Rough figures, taken from calculations and perturbed at random.

Note that the approximate r²SCAN lowest energy found at a separation of 4.97 Å relative to the nearest-neighbor pair (charge state +3) for a vacancy–Ge defect pair (VO–GeY) in C-type Y₂O₃ is about 1.42 eV.
[approximate r²SCAN] The E(solute at interface) − E(solute in bulk In₀.₅Ga₀.₅P) for Bi_P at the In₀.₅Al₀.₅P/In₀.₅Ga₀.₅P(001) interface (incorporated dose: 1.55x10^14 at/cm2) is about -0.02 eV.
Approximate r²SCAN | a vacancy–Si defect pair (VGe–SiGe) in alpha-quartz GeO₂ (remark: the host may rearrange around Si_Ge–v_Ge(-2); Si_Ge–v_Ge can rearrange into a lower defect; v_Ge can rearrange into a lower defect) | binding energy of the complex for Si(Ge)× + Va(Ge)′′ -> (Si(Ge)–Va(Ge))′′ (positive means attraction) | about -0.5 eV
Here the Em (3D) for migration of the N interstitial in wurtzite ZnO (No. 186, q=+1, unpaired electrons: 2) is given by approximate HSE as 3.50 eV.
What does approximate HSE give for the binding energy of the complex for F(O)′ + Mg(Sc)′ -> (F(O)–Mg(Sc))′′ (positive means attraction) of a Mg–F defect pair (MgSc–FO) in cubic Sc₂O₃ (No. 206) (remark: a level of F_O–Mg_Sc(-2) may be missing)? about -0.2 eV.
In the case of P42/mnm CrO2(110) on F-43m BP(110) (remark: this method failed a lab check: work of separation), the work of separation from approximate r²SCAN+rVV10 is about 2.00 J m-2.
Turning to an O–C defect pair (Oᵢ–C(N)) in β-Si₃N₄ (No. 176) (remark: the host may rearrange around C_N–O_i(-3)), the approximate PBE0 ε(-/3-) − Ev amounts to about 4.43 eV.
Approximate HSE donor ionization energy (+/0) for As on Si's site next to interstitial Ni in diamond cubic Si (Fd-3m) (remark: As_Si–Ni_i(0) is lower with its parts further apart): about 0.4 eV.
In approximate r²SCAN, the ΔE_seg (deepest site) associated with W in Ni at 700 K is about -0.01 eV.
Result for C on O's site next to La on Zr's site in HfZrO4 (Pc, an ordered alloy) (remark: the host may rearrange around C_O–La_Zr(+5); C_O–La_Zr(+5) may not be converged; the host may rearrange around C_O(+6); C_O(+6) may not be converged), approximate HSE level, binding energy of the complex for C(O)•••••• + La(Zr)′ -> (C(O)–La(Zr))••••• (positive means attraction): 1.5 eV.
